# Machine-learning estimates for materials that may not exist (not first-principles results)

With ML-r2SCAN+rVV10, we obtain for Tl(0001) deposited on C-ended MoC(0001) (remark: this method failed a lab check) an effective work of adhesion min(W$_{sep}$, 2γ_metal) of 0.93 J m⁻².